Learned estimates of DFT results for materials that may not exist

monoclinic AlGa3N4(010) [wurtzite (11-20)] covered by face-centered cubic Pt(110)
functional: ML-r2SCAN+rVV10 with HSE06 band edges
remark: this method failed a lab check
Schottky barrier height for electrons: 1.90 eV

AuIn7Te4Se16 (space group I-4)
functional: ML-HSE06
predicted band gap E_g: 0.90 eV